| Crystal | Symmetry | Theory | Remark | Result |
|---|---|---|---|---|
| Ir₃Zn electrode on a-ZrO₂ | - | ML-r2SCAN meta-GGA | a learned potential made the glass; this method failed a lab check | effective work function of the metal on the dielectric 4.53 eV |
| TaSn2 on Si(111), with segregated Ti | - | ML-r²SCAN with HSE06 band edges | this method failed a lab check | φBn 0.44 eV |
| Sc₃GaO₆(010) | Cmc2₁, #36 | an ML model of the study of adsorption in HSE06+D4 (starting from r²SCAN's structures) | - | HSE06+D4 adsorption energy of fluorine 0.32 eV |
| CdCa₂RaSi₂O₈(11-20) | P-3m1, #164 | ML-r2SCAN meta-GGA | - | surface energy per unit area 0.99 J/m2 |
| Sr₁₃Ni₆Te₃Pd₁₄ | P-1, #2 | ML-r2SCAN meta-GGA | - | bulk modulus K 59 GPa |
| La₃Gd₄Ru₄O₂ | Pm, #6 | ML-r2SCAN meta-GGA | - | bulk modulus K 86 GPa |
| Nb(110)–B-terminated NbB₂(0001) interface | - | ML-r²SCAN+rVV10 | this method failed a lab check | work of separation 5.88 J/m2 |
| La₂Pt₃GeSi₄ | P-4m2, #115 | ML-r2SCAN meta-GGA | - | predicted electronic band gap 0.00 eV |